Surrogate-model predictions for real and hypothetical materials:

ML-r2SCAN+rVV10 shifted to the HSE06 gap gives KAcMg2Se3O [R3m, rhombohedral] an estimated onset–gap separation (E_onset − E_gap) of 0.142 eV.